Neural-network predictions for materials that may not exist (not simulated directly).

rhombohedral Bi4Te3(10-14) covered by C15 YPt2(100)
functional: ML-r2SCAN+rVV10 with HSE06 band edges
remark: this method failed a lab check
Schottky barrier Φn: 0.08 eV

cubic BAs(111)B covered by hexagonal LaZn5(0001)
functional: ML-r2SCAN+rVV10 with HSE06 band edges
remark: this method failed a lab check
Schottky barrier Φn: 1.34 eV

P63/mmc PtSn(10-11) on Pnma CaZrO3(001)
functional: ML-r2SCAN+rVV10 with HSE06 band edges
remark: this method failed a lab check
Schottky barrier Φn: 2.15 eV

Pm-3m NbIr3(100) on P21/m In6S7(001)
functional: ML-r2SCAN+rVV10 with HSE06 band edges
remark: this method failed a lab check
Schottky barrier Φn: 0.12 eV

monoclinic Y2SiO5(10-1) covered by fcc Cu(100)
functional: ML-r2SCAN+rVV10 with HSE06 band edges
remark: this method failed a lab check
Schottky barrier Φn: 2.35 eV

tetragonal Cu2WS4(001) covered by tetragonal TiAl(101)
functional: ML-r2SCAN+rVV10 with HSE06 band edges
remark: this method failed a lab check
Schottky barrier Φn: 0.70 eV

Pm-3n V3Si(110) on P63/mmc MoSe2(0001)
functional: ML-r2SCAN+rVV10 with HSE06 band edges
remark: this method failed a lab check
Schottky barrier Φn: 0.64 eV

R-3c Zr3O(10-11) on Fm-3m GeTe(111)
functional: ML-r2SCAN+rVV10 with HSE06 band edges
remark: this method failed a lab check
Schottky barrier Φn: 0.18 eV